Q: What does ML-r2SCAN+U give for NiAl2GeO6 (P-3m1)?
A: The slope of ln(magnetic moment) vs. ln(volume) is -0.02.